Estimated by a model fitted to DFT

crystal & functional & remark & separation work [J/m2] \\
\hline
LaMg$_3$ (100)/Ho$_2$O$_2$Se (01-11) interface & ML-r2SCAN+rVV10 & this method failed a lab check: work of separation & 1.48 \\
SrN$_2$O$_6$ (110)/cubic CuI (110) interface & ML-r2SCAN+rVV10 & - & 0.32 \\
Nb$_5$Si$_3$ (100)/hexagonal Co (10-10) interface & ML-r2SCAN+rVV10 & - & 3.92 \\
Im-3m W(100) on P-6m2 MoC(10-10) & ML-r2SCAN+rVV10 & - & 5.95 \\
PdCoO$_2$ (01-15)/tetragonal MoO$_2$ (100) interface & ML-r2SCAN+rVV10 & - & 1.5 \\
PtCoO$_2$ (0001)/CsAuCl$_3$ (001) interface & ML-r2SCAN+rVV10 & this method failed a lab check: work of separation & 0.62 \\
ZrGe$_2$ (010)/Ca$_2$Ta$_2$O$_7$ (100) interface & ML-r2SCAN+rVV10 & this method failed a lab check: work of separation & 0.94 \\
Cmc21 Ge2ON2(110) on R-3c Ga2O3(01-12) & ML-r2SCAN+rVV10 & - & 2.65 \\
LaLuO$_3$ (100)/ilmenite-type CaSnO$_3$ (10-14) interface & ML-r2SCAN+rVV10 & - & 2.06 \\
Ag (110)/MnF$_2$ (100) interface & ML-r2SCAN+rVV10 & this method failed a lab check: work of separation & 0.54 \\
Pnnm NiSb2(101) on Pm-3m TmTl(111) & ML-r2SCAN+rVV10 & - & 2.03 \\
IrO$_2$ (100)/Mo$_2$C (111) interface & ML-r2SCAN+rVV10 & - & 4.24 \\
HfMo$_2$ (100)/AgGaS$_2$ (101) interface & ML-r2SCAN+rVV10 & this method failed a lab check: work of separation & 2.88 \\
Pm-3m HoTl(110) on Imm2 SrSi6N8(110) & ML-r2SCAN+rVV10 & this method failed a lab check: work of separation & 2.71 \\
YGe (010)/Pd$_2$B (010) interface & ML-r2SCAN+rVV10 & - & 2.6 \\
P63/mmc V2AlC(0001) on I41/amd Sn(100) & ML-r2SCAN+rVV10 & - & 3.28 \\